Estimates from a network trained on simulations for known or invented materials

## Zr3Ru3O10 (I-4m2), neutral O vacancy
ML-r2SCAN results
change in net magnetic moment per vacancy: 0.004 Bohr magnetons

## Au2CuTa (I4/mmm), neutral copper vacancy
ML-r2SCAN results
change in net magnetic moment per vacancy: 0.005 Bohr magnetons

## In2VO4(PO4) (Pmmn), neutral O vacancy
ML-r2SCAN results
change in net magnetic moment per vacancy: -0.002 Bohr magnetons

## Ca4Cu6InO24Rh4Y (P23), neutral copper vacancy
ML-r2SCAN results
change in net magnetic moment per vacancy: 1.653 Bohr magnetons

## Ba3Hf3Rh (Cmcm), neutral hafnium vacancy
ML-r2SCAN results
change in net magnetic moment per vacancy: 0.004 Bohr magnetons

## germanium(IV) oxide (GeO2) (P42/mnm), neutral oxygen vacancy
ML-r2SCAN results
change in net magnetic moment per vacancy: 0.000 Bohr magnetons

## NOTi2W2 (P4/nmm), neutral titanium vacancy
ML-r2SCAN results
change in net magnetic moment per vacancy: 0.005 Bohr magnetons

## AlCr3N (Pm-3m), neutral nitrogen vacancy
ML-r²SCAN+rVV10 results
change in net magnetic moment per vacancy: 0.109 Bohr magnetons